ML estimates (not calculations)

Calculations on Tc2Al3Ta16Ge4 (R-3m, no. 166) with ML-GGA-PBEsol yield an E_form of -0.3 eV per atom.
With ML-r²SCAN, we obtain for Mn5Sn4Fe (P4/mmm, no. 123) an E_form of 0.0 eV per atom.
With ML-r²SCAN, we obtain for Y3Ge7 (Cmmm, no. 65) an E_form of -0.5 eV per atom.
Calculations on LaMgNb6CuPd4 (Pm) with ML-r²SCAN yield an E_form of -0.2 eV per atom.